{"compound": "Ge11 Hf6 Ni18", "space_group": "Immm, no. 71", "method": "ML-r²SCAN", "K0 [GPa]": 187}
{"compound": "Br8 H2 Rb1 Re1", "space_group": "C2/m, no. 12", "method": "ML-r2SCAN+rVV10", "formation energy per atom [eV atom⁻¹]": -0.61}
{"compound": "Ca1 Mg3 Pt4 Sc4", "space_group": "Pm, no. 6", "method": "ML-r²SCAN", "ħω_p [eV]": 2.88}
{"compound": "Hg3Zr on amorphous SiO2", "method": "ML-r²SCAN", "remark": "a learned potential made the glass; this method failed a lab check", "gate electrode EWF [eV]": 3.92}
{"compound": "Au1 In2 Rh1 Sr1", "space_group": "P4/nmm, no. 129", "method": "ML-r²SCAN", "formation energy per atom [eV atom⁻¹]": -0.60}
{"compound": "P1 Pt5 W1(001) surface", "space_group": "P4/mmm, no. 123", "method": "ML-r²SCAN", "E_ads(O) from r2SCAN [eV]": -0.10}
{"compound": "amorphous SiO2/HfO2 gate stack with 75% Cs–25% Nd oxide dipole layer", "method": "ML-r²SCAN", "remark": "a learned potential made the glass; this method failed a lab check; the HfO2 is largely crystalline", "threshold-voltage change (ΔVTH) [V]": -1.832}
{"compound": "ZnSe", "space_group": "F-43m", "system": "Se vacancy, in the growth that favours it most", "method": "ML-r2SCAN+rVV10 with HSE06 band edges", "remark": "further charges may be stable", "formation energy ΔEf with the Fermi level at the center of the bandgap [eV]": 2.10}
{"compound": "chalcopyrite MgGeAs2(110) surface", "system": "from the bulk band edges", "method": "ML-r2SCAN+rVV10", "IP [eV]": 5.16}
{"compound": "Mg2 N3 V1", "space_group": "Cmc2_1, no. 36", "system": "La replacing vanadium (La_V), at the allowed chemical potentials that minimize its formation energy", "method": "ML-r2SCAN with HSE06 band edges", "remark": "further charges may be stable", "formation energy ΔEf with the Fermi level at the center of the bandgap [eV]": 4.83}
{"compound": "Ir1 Mo1 Ni1 Ta1", "space_group": "Pmmm, no. 47", "method": "ML-r²SCAN", "K0 [GPa]": 281}
{"compound": "Al5 As3 S3 Se3 Te3", "space_group": "R-3m, no. 166", "method": "ML-r2SCAN+rVV10", "K0 [GPa]": 30.6}